Surrogate-model predictions

According to estimated r²SCAN+rVV10, NaBr(100) deposited on Ag₂SO₄(001) has a work of separation of 0.51 J/m².